Neural-network predictions for possibly hypothetical materials.

Compound, Space group, System, Method, Surface energy per unit area [J/m2]
RuAu3P3, #11, (10-1) surface plane, ML-r²SCAN+rVV10, 0.96